According to ML-RPBE, the (10-10) facet of As4 Sc1 Te1 V1 Zr2 (space group P-6m2, no. 187) has an O adsorption energy (RPBE) of -1.12 eV.
According to an ML model of the study of adsorption in HSE06 (starting from r2SCAN's structures), the (110) facet of Co2 Ge1 Zr1 (space group Fm-3m, no. 225) has a hydrogen adsorption energy calculated with the HSE06 hybrid functional of -1.02 eV.
At the ML model of the study of adsorption in HSE06 (starting from r2SCAN+rVV10's structures) level, the (100) facet of Al1 Cs1 S3 (space group P21/c, no. 14) shows a hydrogen adsorption energy calculated with the HSE06 hybrid functional of 1.21 eV.
At the ML-DFT (r2SCAN) level, the (101) surface of NaTl9Te6 (space group I4/m) shows an E_ads of OH (r2SCAN) of 0.39 eV.
According to ML-RPBE, the (110) facet of S1 Se4 Sn5 (space group I4/mmm, no. 139) has a ΔE_ads(COOH) at the RPBE level of 0.49 eV.
According to ML-RPBE, the (001) facet of Ga4 Rh1 Zn1 (space group I4/mcm, no. 140) has a N adsorption energy (RPBE) of 0.75 eV.
At the ML-DFT (r2SCAN) level, the (100) facet of Fe3 Ge2 Hf1 (space group C2/m, no. 12) shows an E_ads(H) from r2SCAN of -0.89 eV.
According to ML-DFT (r2SCAN), the (20-1) facet of Cu2 Fe1 Pd2 (space group C2/m, no. 12) has an E_ads(O) from r2SCAN of 0.30 eV.
At the ML-DFT (r2SCAN) level, the (100) facet of Si2 Ti1 (space group Aem2, no. 39) shows an E_ads(O) from r2SCAN of -1.73 eV.
According to ML-RPBE, the (10-2) facet of Ge2 Ni3 Zr1 (space group C2/m, no. 12) has a H adsorption energy (RPBE) of -0.65 eV.
According to an ML model of the study of adsorption in HSE06 (starting from r2SCAN+rVV10's structures), the (112) facet of Ca2 Ga5 Ir2 Sb2 Zn7 (space group P-4m2, no. 115) has a carbon adsorption energy calculated with the HSE06 hybrid functional of 3.07 eV.
According to ML-DFT (r2SCAN), the (0001) facet of C1 Si6 Sn1 Ta5 V7 (space group P63/mmc, no. 194) has an E_ads(F) from r2SCAN of -2.17 eV.
At the ML model of the study of adsorption in HSE06 (starting from r2SCAN's structures) level, the (103) facet of Al2 Pt3 V1 (space group P4/mmm, no. 123) shows a sulfur adsorption energy calculated with the HSE06 hybrid functional of -2.31 eV.
At the ML-DFT (r2SCAN) level, the (110) facet of Be1 Co2 W1 (space group Fm-3m, no. 225) shows an E_ads(H) from r2SCAN of -0.90 eV.
According to ML-BEEF-vdW, on RPBE's structures, the (10-14) facet of K1 Li1 Te1 (space group R-3m, no. 166) has a BEEF-vdW adsorption energy of CO of -0.21 eV.
At the ML-RPBE level, the (001) facet of In27 O1 Y25 (space group P1, no. 1) shows a H adsorption energy (RPBE) of -0.41 eV.
According to ML-DFT (r2SCAN), the (110) surface of CoOsGa2 (space group P4/mmm) has an E_ads(H) from r2SCAN of -0.67 eV.
According to ML-RPBE, the (110) facet of Ba1 Mg1 (space group Pm-3m, no. 221) has a N adsorption energy (RPBE) of -0.85 eV.
At the ML-RPBE level, the (112) facet of Ag14 Mg1 Sn1 (space group P4/mmm, no. 123) shows a H adsorption energy (RPBE) of 0.20 eV.
According to ML-DFT (r2SCAN), the (0001) facet of Ge1 Se2 (space group P-3m1, no. 164) has an E_ads(H) from r2SCAN of 0.34 eV.
According to an ML model of the study of adsorption in HSE06 (starting from r2SCAN's structures), the (100) surface of Pd5CuZn4 (space group P4/mmm) has an oxygen adsorption energy calculated with the HSE06 hybrid functional of 0.97 eV.
At the ML-RPBE level, the (221) surface of Pd5GaSb (space group P4/mmm) shows a H adsorption energy (RPBE) of -0.39 eV.
According to ML-RPBE, the (201) surface of Mn2FeRh2Pd2Ga (space group Pmmn) has an O adsorption energy (RPBE) of -0.13 eV.
At the ML model of the study of adsorption in HSE06 (starting from r2SCAN+rVV10's structures) level, the (110) facet of C1 Rh3 Zn1 (space group Pm-3m, no. 221) shows a hydrogen adsorption energy calculated with the HSE06 hybrid functional of -0.66 eV.